Formula  Symmetry  Method  Unscreened Drude plasma energy [eV]
Fe5NiRh2  I4/mmm  ML-r²SCAN  5.07
AuSc4Se8  F-43m, No. 216  ML-r²SCAN  2.02